Estimates for ideal, clean interfaces

formula	functional	remark	work of separation [J/m²]
Fm3̄m SrF₂ (111)/I4₁/a SrWO₄ (101) interface	ML-estimated r2SCAN+rVV10	-	0.51
Pmmn Cu₃Sn (100)/R3̄m Ti₅Al₂C₃ (0001) interface	ML-estimated r2SCAN+rVV10	-	3.63
P-3m1 SrMg2Sb2(0001) on P4mm PbTiO3(100)	ML-estimated r2SCAN+rVV10	-	1.34
P6₃/mmc MoS₂ (0001)/P3̄1m PbSb₂O₆ (112̄0) interface	ML-estimated r2SCAN+rVV10	-	0.29
Pm3̄n V₃Sn (100)/Pbcn W₂C (111) interface	ML-estimated r2SCAN+rVV10	-	4.68
Fm-3m ScN(100) on F-43m GaAs(110)	ML-estimated r2SCAN+rVV10	-	0.45
P63/mmc WB2(0001) on Fm-3m PrN(100)	ML-estimated r2SCAN+rVV10	this method failed a lab check: work of separation	2.82
Pnnm Pd₂B (010)/Pa3̄ MgSe₂ (110) interface	ML-estimated r2SCAN+rVV10	this method failed a lab check: work of separation	1.63
Fm3̄m NiSi₂ (111)/Pm3̄m SrMg (111) interface	ML-estimated r2SCAN+rVV10	-	2.15
I4/m Ga₂Te₅ (100)/Fm3̄m CaF₂ (111) interface	ML-estimated r2SCAN+rVV10	-	0.21
Fm3̄m Au (100)/P6₃/mmc Ti₂GaN (0001) interface	ML-estimated r2SCAN+rVV10	-	4.45
Pm3̄m HfRu (110)/R3̄m Bi (011̄5) interface	ML-estimated r2SCAN+rVV10	-	1.98
Ru(0001) on YAlO3(010) (orthorhombic perovskite structure)	ML-estimated r2SCAN+rVV10	this method failed a lab check: a work of adhesion's change between two substrates	2.31
CuZn(110) on W5Si3(101) (W5Si3 structure)	ML-estimated r2SCAN+rVV10	this method has passed no lab check, and failed one on pairs that react	3.13
P6/mmm YSi₂ (112̄0)/Fm3̄m NaBr (110) interface	ML-estimated r2SCAN+rVV10	this method failed a lab check: work of separation	0.37
P63/mmc Ti2AlC(0001) on P63/mmc Be(10-10)	ML-estimated r2SCAN+rVV10	-	4.33
GaN (112̄0) covered by Au (111)	ML-estimated r2SCAN+rVV10	this method failed its lab check	1.33
Pm3̄m NbIr₃ (110)/Pnma CaZrO₃ (100) interface	ML-estimated r2SCAN+rVV10	this method failed a lab check: work of separation	2.66
Pm3̄m SrMg (100)/I4/mcm RbN₃ (001) interface	ML-estimated r2SCAN+rVV10	this method failed a lab check: work of separation	0.67
RuAl(110) on Ta2C(01−11) (anti-CdI2 structure)	ML-estimated r2SCAN+rVV10	this method has passed no lab check, and failed one on pairs that react	4.34
Fm-3m HgF2(110) on Pnma CaZrO3(100)	ML-estimated r2SCAN+rVV10	-	2.32
Fd3̄m LaRh₂ (100)/F4̄3m GaAs (100) interface	ML-estimated r2SCAN+rVV10	this method failed a lab check: work of separation	3.44
I4/mmm Y2BiO2(001) on F-43m BeTe(100)	ML-estimated r2SCAN+rVV10	this method failed a lab check: work of separation	1.81
Fd3̄m Ti₂C (110)/Imma BaPbO₃ (001) interface	ML-estimated r2SCAN+rVV10	this method failed a lab check: work of separation	5.76
I4/m Nb₅Se₄ (100)/Pm3̄m RbCaF₃ (100) interface	ML-estimated r2SCAN+rVV10	this method failed a lab check: work of separation	0.22
Pm-3m TaIr3(111) on R-3m GaGeTe(0001)	ML-estimated r2SCAN+rVV10	this method failed a lab check: work of separation	1.11
I4/m Nb₂₁S₈ (100)/P6̄m2 MoP (101̄1) interface	ML-estimated r2SCAN+rVV10	-	3.78
Sr-terminated SrSnO₃ (010) covered by V (110)	ML-estimated r2SCAN+rVV10	this method failed a lab check: a work of adhesion's change between two substrates	1.56
I4/mmm WSi2(101) on C2/c Ba2ZnO3(001)	ML-estimated r2SCAN+rVV10	this method failed a lab check: work of separation	1.34
Pm3̄m Pd₃Sn (111)/Pm3̄m NiAl (110) interface	ML-estimated r2SCAN+rVV10	-	3.06
Pm3̄m ZrRu (100)/C2/m Nb₂Se (001) interface	ML-estimated r2SCAN+rVV10	-	2.82
Fm3̄m Pd (100)/I4/mmm In (001) interface	ML-estimated r2SCAN+rVV10	-	3.47